ML estimates for real and hypothetical materials

crystal	symmetry	functional	remark	result
CoMn4Zn5	P4/mmm	ML-DFT (PBEsol)	-	ρ(300 K) 21.8 uOhm cm
AlHf–a-Al2O3 interface, with 7 O/nm² at the interface	-	ML-r2SCAN meta-GGA	a learned potential made the glass	unrelaxed work of separation 2.36 J/m2
glassy Ca29Sb22Te49	-	ML-r2SCAN with HSE06's shift	a learned potential made the glass; this method failed a lab check	predicted band gap energy by the Tauc method 1.40 eV
(101) Au3Ir2 surface	I4/mmm	ML-r2SCAN meta-GGA	-	work function φ 5.17 eV
(113) HfMo2Nb surface	P4/mmm	an ML model of the study of adsorption in HSE06 (starting from r2SCAN's structures)	-	ΔE_H* (HSE06) -1.09 eV
amorphous Al67Te20La13 oxide	-	an ML model of a learned potential	-	dens. 4.02 g/cm^3
junction between InGaSb (50% In) and In0.8125Ga0.1875As0.75Sb0.25, strained to GaSb (001)	-	ML-HSE06+SOC	this method failed a lab check	barrier height for holes going from In0.5Ga0.5Sb to In0.8125Ga0.1875As0.75Sb0.25 0.52 eV
amorphous Ge69Zr31 oxide	-	ML-r2SCAN+rVV10	a learned potential made the glass	ΔEf -2.29 eV/atom